Neural-network predictions for real and hypothetical materials (not calculations)

ML-RPBE gives the (0001) surface of SnGe2Te4 in R-3m a ΔE_OH* (RPBE) of 1.26 eV. an ML model of the study of adsorption in HSE06 (starting from r²SCAN's structures) predicts that the NaFe4N4(0001) surface in No. 166 has an E_ad of H using HSE06 of -0.48 eV.